# Properties predicted by machine learning for known or invented materials (not first-principles results)

According to ML-r²SCAN, the Ba-Sm-Pd compound Ba3SmPd (P-1) has a shear modulus of 6.6 GPa.
At the ML-HSE06+SOC level, the In$_{0.875}$Ga$_{0.125}$As/Hg$_{0.6875}$Mg$_{0.3125}$S heterojunction on AlAs$_{0.3125}$Sb$_{0.6875}$(001) (remark: this method failed a lab check) shows a hole barrier from the first layer into the second of 0.82 eV.
According to ML-r²SCAN, orthorhombic Pt$_{3}$NiIr$_{2}$Ga$_{2}$Al (Amm2, #38) has an energy of formation of -0.51 eV per atom.
At the ML-r²SCAN level, monoclinic TaNbO$_{5}$ (P2$_{1}$/c, #14) shows a hole mass of 3.8 m_e.
At the ML-r²SCAN level, a dilute Nb solute in W (Im-3m) shows a heat of solution from its element of -0.31 eV.
According to ML-r²SCAN, diamond (110) with an erbium arsenide overlayer has an interface energy of 4.60 J/m².
According to ML-r²SCAN, Ca6Mn2PdBr8Cl4 (P21) has an electronic permittivity of 3.67.
According to ML-r2SCAN with HSE06 band edges, F-terminated diamond (001) with a Ni$_{3}$Ge overlayer (remark: this method failed a lab check) has an electron barrier of 1.59 eV.
According to an ML model of the study of adsorption in HSE06 (starting from r2SCAN's structures), a (210)-oriented surface of orthorhombic CoB (cobalt monoboride) (Pnma, #62) has an adsorption energy of CO by HSE06 of -1.64 eV.
At the ML-r²SCAN level, rhombohedral Ba$_{2}$Ca$_{2}$Ir$_{3}$Pt$_{3}$O$_{16}$ (R-3m, #166) shows an energy of formation of -1.56 eV per atom.
At the ML-r2SCAN with HSE06 band edges level, Ga vacancy in Rb2Li3GaO4 (Ibam) (in the growth that favours it most) (remark: further charges may be stable) shows a formation energy with Fermi level in mid gap of 2.25 eV.
At the ML-r2SCAN+U level, orthorhombic AuV$_{2}$O$_{6}$ (Ibam, #72) shows a mean electron mass of 4.7 electron masses.